Machine-learning estimates, not calculations

compound & method & W$_{sep}$ [J/m²] \\
\hline
I4/mmm SnF$_{4}$(001)/Fm-3m CaSe(100) & surrogate r2SCAN+rVV10 & 0.55 \\